Machine-learning estimates, not calculations

ML-estimated HSE06 gives substitutional carbon on the oxygen sublattice next to gallium substituting for tin in cassiterite (SnO2) a binding energy (positive if they attract) (C_O(+4) + Ga_Sn(-1) → C_O–Ga_Sn(+3)) of 2.92 eV.
ML-estimated HSE06 predicts that one S atom in place of a host O atom with Cu occupying one Ga site as its nearest neighbour in β-Ga2O3 has a neutral complex dissociation energy of 1.43 eV.
estimated HSE06 gives substitutional Ag on the Sn site next to Li at a site normally held by Sn in α-SnO (space group P4/nmm) a binding energy when E_F lies at the valence band's top of 0.52 eV.
estimated HSE06 gives Sc on Si's site next to interstitial Ni in 4H-SiC (remark: shallow levels aren't counted) a +1/0 level, VBM-referenced of 0.69 eV.